Machine-learning estimates, not calculations

ML-r2SCAN gives Se_N + V_N complex with charge +2 in orthorhombic Si2N2O a migration barrier of 4.49 eV.
ML-estimated r2SCAN gives interstitially diffusing Cr in charge state +2 in SiGe (ordered zinc-blende) a migration barrier of 0.77 eV.
estimated r2SCAN predicts that vacancy-mediated Li_Zn (V_Zn partner) with charge -3 in ZnS (zinc-blende) has a migration enthalpy of 1.19 eV.
surrogate r2SCAN gives the -2 state of substitutional Zr on the Y sublattice diffusing with a Y vacancy in YOF [R-3m] (rhombohedral) an energy barrier for diffusion (excluding formation) of 3.27 eV.
ML-predicted r2SCAN predicts that N in interstitial configuration with charge 0 in GaP [F-43m] (zinc-blende) has a rate-limiting migration barrier of 1.35 eV.
estimated HSE06 gives interstitial cobalt diffusion in Y2O3 [Ia-3] (bixbyite, charge +2) a migration enthalpy of 1.16 eV.
ML-estimated r2SCAN gives the 0 state of interstitial N atoms in β-Ga2O3 a migration barrier of 1.25 eV.
ML-r2SCAN gives Al(i) with charge +1 in zircon, ZrSiO4 a migration enthalpy of 1.27 eV.
ML-r2SCAN gives the interstitial Pd atom in the 0 charge state in HfO2 (polar orthorhombic) a diffusion barrier of 1.2 eV.
ML-HSE06 predicts that the Sc interstitial carrying total charge +3 in BeO [P63mc] (wurtzite) has a long-range migration barrier of 2.27 eV.
ML-HSE06 predicts that Cd(i) with charge 0 in BN [F-43m] (zinc-blende) has a migration barrier of 1.4 eV.
estimated r2SCAN gives the Na_Ge–V_Ge complex carrying total charge -2 in Ge (diamond-cubic) a migration barrier of 1.68 eV.
ML-predicted r2SCAN gives diffusing Ru interstitials with charge +3 in HfSiO4 (zircon-type) a migration barrier of 1.47 eV.
ML-estimated r2SCAN gives Mn_Si + V_Si complex carrying total charge +3 in 3C-SiC a long-range migration barrier of 5.22 eV.
ML-estimated r2SCAN predicts that P in interstitial configuration, q = +3 in tetragonal SrTiO3 has a kinetic barrier to long-range diffusion of 1.21 eV.
ML-HSE06 predicts that Ru atom at an interstitial site [+2] in Al2O3 (θ-phase) has a migration barrier of 1.15 eV.
ML-predicted r2SCAN gives migration of interstitial gold in ZnTe [F-43m] (zinc-blende, charge +1) a rate-limiting migration barrier of 0.38 eV.
surrogate r2SCAN predicts that Ca on interstitial sites with charge +2 in WSe2 (bulk 2H) has a migration enthalpy of 1.47 eV.
ML-estimated HSE06 predicts that germanium migration by the interstitial mechanism in InP [F-43m] (zinc-blende, charge +4) has a migration barrier of 2.01 eV.
ML-HSE06 gives the +4 state of diffusing Ge interstitials in zinc-blende ZnSe a migration barrier of 1.73 eV.
estimated r2SCAN gives interstitial Pt diffusion in ZnO [P63mc] (wurtzite, charge +2) a migration energy of 1.14 eV.
ML-estimated r2SCAN predicts that W migration by the interstitial mechanism in CdTe [F-43m] (zinc-blende, charge +1) has a long-range migration barrier of 0.85 eV.
ML-estimated r2SCAN predicts that As atom at an interstitial site [+3] in Si [Fd-3m] (diamond-cubic) has a long-range migration barrier of 1.36 eV.
ML-predicted HSE06 predicts that the Cr interstitial, q = 0 in cuprite Cu2O has a migration barrier of 0.81 eV.